# Estimates from a network trained on simulations for materials that may not exist

Compound	Space group	Method	Remark	Result
In0.4375Ga0.5625As0.375Sb0.625/AlAs0.25Sb0.75 on Zn0.6875Cd0.3125Se(110)	-	ML-HSE06 with spin–orbit coupling	this method failed a lab check	valence band step from AlAs<sub>0.25</sub>Sb<sub>0.75</sub> to In<sub>0.4375</sub>Ga<sub>0.5625</sub>As<sub>0.375</sub>Sb<sub>0.625</sub> 0.47 eV
(110) Au<sub>2</sub>Pt<sub>2</sub>Ba surface	Fddd	ML-DFT-r2SCAN	-	workfunction 3.87 eV